Surrogate-model predictions for possibly hypothetical materials (not first-principles results).

sodium copper protactinium sulfide (NaCuPaS3) (Cmcm)
functional: ML-DFT (r2SCAN)
bulk over shear modulus: 2.23